Surrogate-model predictions

surrogate HSE06 gives the fluorine-yttrium pair (F_N–Y_Ga) in α-gallium nitride a binding energy (positive if they attract) (Fermi level at the conduction band's bottom) of 0.8 eV.
ML-estimated HSE06 predicts that the gallium-hydrogen pair (Ga_O–Hᵢ) in wurtzite beryllium oxide (No. 186) (remark: shallow levels aren't counted) has a transition level above valence band (0/-1) of 5.84 eV.
ML-r2SCAN gives bromine diffusing interstitially in diamond-cubic germanium (1- charge state) a migration barrier of 1.18 eV.
ML-HSE06 predicts that the aluminum-barium pair (Al_In–Ba_In) in bixbyite indium oxide (No. 206) has a binding energy (positive if they attract) (between neutral defects) of 0.69 eV.
ML-estimated HSE06 gives Sc on La's site next to interstitial O in hexagonal La2O3 (P-3m1) a binding energy (positive if they attract) (between neutral defects) of 0.27 eV.
surrogate HSE06 gives the chlorine-indium pair (Cl_O–In_Si) in sinoite (disilicon dinitride oxide) (remark: shallow levels aren't counted) a transition level above valence band (0/-2) of 5.25 eV.
surrogate r2SCAN gives iodine diffusing interstitially in corundum alumina (3+ charge state) a migration barrier of 2.79 eV.
ML-predicted HSE06 gives the gallium-cobalt pair (Ga_P–Coᵢ) in zinc blende indium phosphide (No. 216) a binding energy (positive if they attract) (Ga_P(+1) + Co_i(+1) → Ga_P–Co_i(+2)) of 0.35 eV.
estimated HSE06 predicts that Ti migration by the vacancy mechanism in SiC (F-43m) (3C, on Si's site, paired with a vacancy of Si, charge -1) has a migration barrier of 4.56 eV.
estimated HSE06 gives interstitial nickel next to interstitial vanadium in diamond cubic silicon (No. 227) a binding energy (positive if they attract) (Ni_i(0) + vanadium_i(+2) → Ni_i–vanadium_i(+2)) of 0.19 eV.
ML-predicted HSE06 predicts that the selenium-hydrogen pair (Se_N–Hᵢ) in h-boron nitride (No. 194) (remark: shallow levels aren't counted) has a transition level above valence band (+2/0) of 1.52 eV.
estimated HSE06 gives the boron-beryllium pair (B_Mg–Beᵢ) in periclase (magnesium oxide) a binding energy (positive if they attract) (Fermi level at the conduction band's bottom) of 3.57 eV.
ML-HSE06 gives the rhenium-scandium pair (Re_Ga–Sc_Zn) in monoclinic IGZO (No. 10) (alloy with ordered site occupancy) a binding energy (positive if they attract) (between neutral defects) of 0.18 eV.
surrogate HSE06 gives boron at the hafnium position next to interstitial vanadium in baddeleyite-type hafnium oxide a binding energy (positive if they attract) (B_Hf(-1) + vanadium_i(0) → B_Hf–vanadium_i(-1)) of 1.72 eV.
ML-estimated HSE06 predicts that the arsenic-rhenium pair (As_N–Re_Al) in 2H-aluminum nitride (remark: shallow levels aren't counted) has a transition level above valence band (+3/+2) of 0.63 eV.
ML-HSE06 predicts that the magnesium-yttrium pair (Mg_Zr–Y_Zr) in monoclinic zirconia (remark: shallow levels aren't counted) has a transition level above valence band (0/-1) of 0.99 eV.